- Pb2Sc2O7 [P21/m]: ML-r²SCAN hole density of states mass 6 m_e
- HRa2Te3Y [P4/nmm]: ML-r2SCAN shifted to the HSE06 gap refractive index at 589 nm (across c) 2.7
- MoNbPd18Sr4 [P4/nmm]: ML-r²SCAN elastic constant (C66) 57 GPa
- Ta2Ti [I4/mmm]: ML-r²SCAN resistivity times mean free path along worst axis 10 ×10⁻¹⁶ Ω m²
- F3Ge12H11O5 [P2_1]: ML-r²SCAN r2SCAN gap without the coupling 2.9 eV
- O8W2Zr [P-3m1]: ML-r2SCAN+rVV10 and r2SCAN highest polar longitudinal frequency 1033 cm-1
- F3H3N4O5Se9 [P2_1]: ML-r2SCAN+rVV10 shifted to the HSE06 gap birefringence at 589 nm 0.22
- TbGdPaAgO6 [P21]: ML-r²SCAN minimum lattice thermal conductivity 0.9 W/(m K)